Calculated results with some random noise added

formula; symmetry; case; functional; remark; result
rock-salt MgO; -; vacancy left by a missing Mg atom next to the Mg vacancy; approximate HSE06; "the host may rearrange around v_Mg–v_Mg(+1); a lower state of v_Mg–v_Mg(+1) may be missing"; energy lowering upon pairing, v_Mg(0) + v_Mg(+1) → v_Mg–v_Mg(+1) 1.3 eV
monoclinic HfO2; -; Ba at a Hf site next to substitutional In on the Hf sublattice; approximate HSE06; "the host may rearrange around Ba_Hf–In_Hf(0); the host may rearrange around Ba_Hf(0)"; binding energy of the neutral pair 1.24 eV
zinc-blende GaAs; -; nearest-neighbor pair of a vacant gallium site and beryllium replacing a gallium atom; approximate HSE06; "Be_Ga–v_Ga can rearrange into a lower defect; v_Ga can rearrange into a lower defect"; binding energy of the complex formed via Be_Ga(-1) + v_Ga(-1) → Be_Ga–v_Ga(-2) -0.14 eV
3C-SiC; F-43m; substitutional oxygen on the carbon sublattice next to a vacant carbon site; approximate HSE06; -; equilibrium binding energy at the conduction band's bottom 2.29 eV
α-Al2O3; -; N on O's site next to Si on Al's site; approximate HSE06; -; pair binding energy at total charge +1 0.15 eV
monoclinic ZrO2; P21/c; Al_Zr-Ge_Zr complex; approximate HSE06; -; binding energy (positive if they attract) (Fermi level at the conduction band's bottom) 0.15 eV
beta-Si3N4; -; Hf occupying one Si site in the first coordination shell of the O-on-N substitution; approximate HSE06; "the host may rearrange around Hf_Si–O_N(-1); the host may rearrange around O_N(-1)"; pair binding energy (Hf_Si(0) + O_N(-1) → Hf_Si–O_N(-1)) 0.66 eV
crystalline InGaZnO4, with Ga and Zn ordered in rows; -; interstitial hydrogen beside nitrogen substituting for oxygen; approximate HSE06; -; binding energy with pair and constituents neutral 2.14 eV
2H-MoS2; P63/mmc; 1NN complex of one W atom in place of a host Mo atom with the O_S substitutional defect; approximate HSE06; -; binding energy with pair and constituents neutral -0.05 eV
rhombohedral LaAlO3; -; O vacancy beside the La vacancy; approximate HSE06; -; energy lowering upon pairing, v_La(-3) + v_O(0) → v_La–v_O(-3) 0.08 eV
bulk hexagonal BN; -; single B vacancy adjacent to the Be-on-B substitution; approximate HSE06; "Be_B–v_B(-4) may not be converged; Be_B–v_B can rearrange into a lower defect; v_B(-3) may not be converged; v_B can rearrange into a lower defect"; pair binding energy (Be_B(-1) + v_B(-3) → Be_B–v_B(-4)) -1.49 eV
bixbyite In2O3; Ia-3; fluorine at an oxygen site paired with silicon substituting for indium; approximate HSE06; -; Fermi-level-dependent binding energy at the conduction band's bottom 0.14 eV
cubic diamond (C); -; 1NN complex of S substituting for C with S at a site normally held by C; approximate HSE06; -; binding energy (positive if they attract) (S_C(-1) + S_C(0) → S_C–S_C(-1)) 3.12 eV
tetragonal SrTiO3; I4/mcm; Al on Ti's site next to Nb on Ti's site; approximate HSE06; "sensitive to the host's soft mode; the perfect host can distort, which the reference lacks"; complex binding energy, Al_Ti(-1) + Nb_Ti(+1) → Al_Ti–Nb_Ti(0) 0.1 eV
cubic Sc2O3; Ia-3; Si_Sc substitutional defect paired with Mg occupying one Sc site at nearest-neighbour distance; approximate HSE06; -; neutral complex dissociation energy 4.86 eV
alpha-Ge; -; Ga_Ge-H_i pair; approximate HSE06; -; binding energy for all-neutral constituents 1.3 eV
cubic BAs; -; nearest-neighbour configuration of the Si-on-B substitution and substitutional As on the B site; approximate HSE06; -; binding energy of the pair in charge state +3 -1 eV
zinc-blende AlAs; -; Te on As's site next to a vacancy of As; approximate HSE06; Te_As–v_As can rearrange into a lower defect; binding energy (positive if they attract) (Fermi level at mid-gap) 0.05 eV
α-GaN; -; aluminum on the gallium site next to a nitrogen interstitial; approximate HSE06; -; energy released by the reaction Al_Ga(0) + N_i(0) → Al_Ga–N_i(0) 0.55 eV
hafnon (HfSiO4); -; N on the O site paired with Y replacing a Hf atom; approximate HSE06; -; energy lowering upon pairing, N_O(+1) + Y_Hf(-1) → N_O–Y_Hf(0) 0.28 eV
cubic Y2O3; Ia-3; N_O-N_O complex; approximate HSE06; -; binding energy for N_O(-1) + N_O(-1) → N_O–N_O(-2) -0.36 eV
zinc-blende InP; -; substitutional C on the P site and C at a site normally held by P on neighbouring sites; approximate HSE06; the host may rearrange around C_P–C_P(0); binding energy in the neutral charge state 0.9 eV
wurtzite AlN; -; zirconium substituting for aluminum next to a missing aluminum atom; approximate HSE06; v_Al can rearrange into a lower defect; defect-pair binding energy for Zr_Al(+1) + v_Al(+1) → Zr_Al–v_Al(+2) -0.66 eV
silicon; -; Ga at a site normally held by Si with a single C interstitial as its nearest neighbour; approximate HSE06; -; complex binding energy for total charge 0 0.61 eV
HfZrO4; Pc; Sc_Hf-Y_Hf complex, an ordered alloy; approximate HSE06; -; E_B (neutral) 0.51 eV
α-quartz SiO2; P3221; Ga on Si's site next to interstitial H; approximate HSE06; -; stabilization energy of the pair in Ga_Si(-1) + H_i(+1) → Ga_Si–H_i(0) 1.8 eV
wurtzite ZnO; P63mc; F_O-In_Zn pair; approximate HSE06; -; reaction energy gain for F_O(+1) + In_Zn(+1) → F_O–In_Zn(+2) -0.38 eV
ZnTe; F-43m; Al on Zn's site next to a vacancy of Zn; approximate HSE06; -; E_B (neutral) 2.58 eV
quartz-type GeO2; -; Al on Ge's site next to a vacancy of O; approximate HSE06; -; binding energy associated with Al_Ge(-1) + v_O(+2) → Al_Ge–v_O(+1) 1.23 eV
wurtzite BeO; -; B-on-Be substitution and B substituting for Be side by side; approximate HSE06; -; binding energy (positive if they attract) (B_Be(-1) + B_Be(+1) → B_Be–B_Be(0)) 2 eV
monoclinic Ga2O3; -; 1NN complex of Zn substituting for Ga with N at a site normally held by O; approximate HSE06; -; energy lowering upon pairing, N_O(-1) + Zn_Ga(-1) → N_O–Zn_Ga(-2) -1.12 eV
hexagonal La2O3; -; O vacancy beside the La vacancy; approximate HSE06; -; binding energy of the pair in charge state -1 1.39 eV